Estimated by a model fitted to DFT

| formula | case | theory | migration energy [eV] |
|---|---|---|---|
| SiC | Sn_C–V_C pair carrying total charge -2, 4H | ML-r2SCAN | 4.58 |